Learned estimates of DFT results for possibly hypothetical materials (not first-principles results)

| Crystal | Space group | Method | Im ε_inter at ħω = 1 eV |
|---|---|---|---|
| CaMg7Ni5 | Imm2 | ML-DFT (r2SCAN) | 32.4 |
| NbV2Rh3 | P4/mmm | ML-DFT (r2SCAN) | 42.5 |
| Tb3Ho3Sn2N2 | I4cm | ML-DFT (r2SCAN) | 15.8 |
| Zr4MgB2S | P-6m2 | ML-DFT (r2SCAN) | 25.3 |
| Sc2Ni6Ga | C2/m | ML-DFT (r2SCAN) | 45.3 |
| Y6Al2Se3 | C2/m | ML-DFT (r2SCAN) | 22.1 |
| Ca3Zn2Ga3 | Cmcm | ML-DFT (r2SCAN) | 26.8 |
| ScCuRhGa | F-43m | ML-DFT (r2SCAN) | 21.9 |
| ScAlB | F-43m | ML-DFT (r2SCAN) | 7.6 |
| YTi3N4 | Pm-3m | ML-DFT (r2SCAN) | 5.60 |
| GeTa4Te4 | Pbam | ML-r²SCAN+rVV10 | 4.88 |
| YMg9Ni3 | C2/m | ML-DFT (r2SCAN) | 34.0 |
| SmCoMo6Pd3Se9 | R-3 | ML-DFT (r2SCAN) | 7.6 |
| Hf3Ni7As4 | C2/m | ML-DFT (r2SCAN) | 29.2 |
| Mg2ZnGe3 | P6_3/mmc | ML-DFT (r2SCAN) | 10.4 |
| AgAu4Sn | P6/mmm | ML-DFT (r2SCAN) | 35.3 |
| SrLaAg3 | Cmcm | ML-DFT (r2SCAN) | 34.8 |
| CaNbPd6 | P4/mmm | ML-DFT (r2SCAN) | 23.5 |
| MnV2Cr2Ir2O | P3m1 | ML-DFT (r2SCAN) | 40.9 |
| Sr4Pt2C | I4/mmm | ML-DFT (r2SCAN) | 11.8 |
| Ti3Mo2Pt | P4/mmm | ML-DFT (r2SCAN) | 52.2 |
| Sr2Ga4InAl3 | P-4m2 | ML-DFT (r2SCAN) | 19.7 |
| ZrRh5Pt6 | Immm | ML-DFT (r2SCAN) | 69 |
| Mg10Bi4O3 | I4/mmm | ML-r²SCAN+rVV10 | 12.2 |